Rough figures, taken from calculations and perturbed at random

{"formula": "HZO (HfZrO4)", "sg": "Pc", "case": "nearest-neighbor Mg(Hf)–Mg(Hf) pair, alloy with ordered site occupancy", "xc": "approximate HSE06", "remark": "Mg_Hf–Mg_Hf(-4) can rearrange into a lower defect; Mg_Hf–Mg_Hf(-4) may not be converged", "binding energy (positive = bound) for Mg(Hf)^2- + Mg(Hf)^2- ⇌ (Mg(Hf)-Mg(Hf))^4- [eV]": -0.76}
{"formula": "cubic scandia", "case": "nearest-neighbor Si(Sc)–v(O) pair", "xc": "approximate HSE06", "(3+/2+) charge transition level below the CBM [eV]": 2.25}
{"formula": "β-silicon nitride", "case": "nearest-neighbor C(N)–C(Si) pair", "xc": "approximate HSE06", "binding energy (positive = bound) for C(N)^1+ + C(Si)^1+ + h⁺ ⇌ (C(N)-C(Si))^3+ [eV]": 0.93}
{"formula": "monoclinic HfO2", "sg": "P21/c", "case": "C on O's site next to Sr on Hf's site", "xc": "approximate HSE06", "binding energy (positive = bound) for C(O)^4+ + Sr(Hf)^2- ⇌ (C(O)-Sr(Hf))^2+ [eV]": 2.76}